These notes report only estimates from a machine-learned model of what the named methods would give, not calculations or measurements. Some random noise has been added.

The surrogate r2SCAN prediction for the segregation energy (minimum dopant energy over interface sites minus its energy within the semiconductor) of Be occupying one Si site at an interface site in the YGa6/Si(111) stack (remark: an idealized interface) is -1.4 eV.
With exchange and correlation described by surrogate r2SCAN, the interface segregation energy for the YPt3/Ge(110) interface with S substituting for Ge (remark: an idealized interface) is -3.2 eV.
With surrogate r2SCAN, the bulk-to-interface transfer energy (dopant energy at the best interface site minus that in the semiconductor) for one Pd atom in an interstitial position at an interface site in the CoSi/Ge(111) stack (remark: an idealized interface) is -1.48 eV.
As for Al on the Si sublattice at the buried interface of amorphous Al2Mg2O5-covered Si(001) (remark: an idealized interface; a learned potential made the glass), the interfacial segregation energy (energy at the preferred interface site, taking the semiconductor interior as zero) with surrogate r2SCAN comes out at -1.16 eV.
We report the surrogate r2SCAN segregation energy (negative when the best interface site is more stable than a site inside the semiconductor) for the Pt2Si/Si(111) heterointerface hosting interstitial Al (remark: an idealized interface) as -3.2 eV.
For the segregation energy per dopant atom for the Cr_i defect at the interface of HfSi (FeB type) on SiGe(001) (remark: an idealized interface), the surrogate r2SCAN value is -2.9 eV.
When the S-on-Si substitution sitting between the Pd5B2 (relaxed from COD 1525620) film and the Si(111) surface (remark: an idealized interface) is treated with surrogate r2SCAN, the segregation energy (dopant energy at the best interface site minus that inside the semiconductor) is about -1.77 eV.
